1. a-Hf39.2Si2.1O11.2N47.6: ML-r2SCAN with HSE06's shift (remark: a learned potential made the glass; this method failed a lab check) estimated E_Tauc 2.9 eV
2. calcium titanate (010)/monoclinic gallium oxide (100): ML-r2SCAN+rVV10 with HSE06 band edges barrier height for holes going from CaTiO3 to Ga2O3 0.3 eV